Estimates, from a fitted model

Columns: ML-estimated cell parameter c [ångströms]; ML-estimated bulk modulus [GPa]; ML-estimated thermal conductivity κ [W/mK]
GdInIr [P-62m, No. 189] | 4.259 111 10.5
Sc₃Si₆N₁₁ [P4bm, No. 100] | 6.68 181 12.4
Ba₂TaSbO₆ [I4/mmm, No. 139] | 13.45 98 1.32
DyCdAgP₂ [P-3m1, No. 164] | 7.13 71 1.91
Yb₂Ni₁₂As₇ [P-6, No. 174] | 3.419 152 4.06
Ba13Ge6Sn8As22 [I-42m] | 11.20 42.3 1.14
Cs0.34Li0.66Ru4O8 [I4/m] | 6.90 166 4.05
Tb₃FeGaSe₇ [P6₃, No. 173] | 5.82 59 0.93
Cs3GdV2O8 [P-3m1] | 7.89 43.6 1.52
YSi3Rh [I4mm] | 10.83 127 20.7
DyMg₂Ni₉ [P6₃/mmc, No. 194] | 13.97 138 21.1
LiGeScO₄ [I-4, No. 82] | 7.62 113 4.87
HoCuN₂ [P4/nmm, No. 129] | 8.33 153 16.7
YbCu₃.₅₈Al₈.₄₂ [I4/mmm, No. 139] | 8.44 105 40.0
NiFe₂Ir [P4/mmm, No. 123] | 3.778 185 37.7
Gd₀.₉Eu₀.₁Ag₂ [I4/mmm, No. 139] | 11.49 68 26.0